Output of a DFT surrogate for real and hypothetical materials.

a film of monoclinic Hf2Te (001) on monoclinic Ta2Te3 (20-1), coincidence cell 2 was studied in ML-r2SCAN+rVV10 (remark: this method failed a lab check), where its work of separation (WoS) equals 0.69 J/m^2. GdAlO4 in I41/amd was studied in ML-r2SCAN+U, where its effective mass of electrons equals 2.61 m₀. Within ML-r2SCAN+rVV10, Imm2 Cu2SnTe3(010) on Fm-3m SnF3(111), fit 2 (remark: this method failed a lab check) is found to have a work of separation (WoS) of 0.26 J/m^2. Within ML-r2SCAN+rVV10 with HSE06 band edges, F-43m GaP(110) on P42/n Ag4SiO4(111) is found to have a barrier height for holes going from GaP to Ag4SiO4 of 0.66 eV. Within an ML model of the study of a defect (r2SCAN, against HSE06's band edges), Gd on Ti's site in TiGeO4 in Cmmm (remark: further charges may be stable) is found to have a formation energy of the defect with the Fermi level at mid-gap, under growth conditions that favour it of 2.74 eV. the ZrLa2O5(013) surface in #62 was studied in ML-r2SCAN+rVV10, where its γ_surf equals 1.06 J/m^2. Within ML-r2SCAN+rVV10, DyPo in #225 (remark: 4f levels left out) is found to have an estimated bandgap of 0.00 eV. SnBeCs4Sb2Te2 in #49 (temperature: 300) was studied in ML-DFT-r2SCAN, where its κ_L (avg., isotopically pure, 300 K, r2SCAN-BTE) equals 0.50 W/(m K). Within ML-r2SCAN with HSE06 band edges, S on Be's site in Be6Ga2Se5S3 in I4/mcm (in the growth that favours it most) (remark: further charges may be stable) is found to have a formation energy ΔE_f with the Fermi level at the center of the bandgap of 2.68 eV. an Y (0001) contact to single-layer MoSe2 was studied in ML-r2SCAN+rVV10, where its unrelaxed work of separation W_sep equals 2.04 J/m^2. Within ML-r2SCAN+rVV10, a film of hexagonal WC (10-11) on tetragonal TiSb2 (110) (remark: this method failed a lab check) is found to have a work of separation (WoS) of 2.93 J/m^2. Within ML-DFT-r2SCAN, Ta2TiO7 in #119 is found to have an ε_inf of 5.13. Within ML-DFT-HSE06, Gd28H24CoV4O10 in #1 is found to have an estimated bandgap of 0.12 eV. a Pd (111) contact to single-layer ZrNCl was studied in ML-r2SCAN+rVV10, where its unrelaxed work of separation W_sep equals 0.49 J/m^2. S-Se-Ge-Te glass (27 at.% Se, 21 at.% Ge and 12 at.% Te, balance S) was studied in ML-r2SCAN with HSE06's shift (remark: a learned potential made the glass; this method failed a lab check), where its estimated optical band gap E_g from the Tauc plot equals 1.61 eV. Within ML-r2SCAN+rVV10, Sr2MgSnSb in P4/mmm is found to have an elastic shear modulus of 20.8 GPa.